Rough figures, taken from calculations and perturbed at random

monoclinic HfO2 [P21/c], vacancy of Hf next to a vacancy of O
functional: approximate hybrid DFT (HSE06)
remark: v_Hf(-4) may not be converged
pair binding energy ((V_Hf-V_O)⁻² from V_Hf⁻⁴ + V_O⁺², positive means attraction): 3.55 eV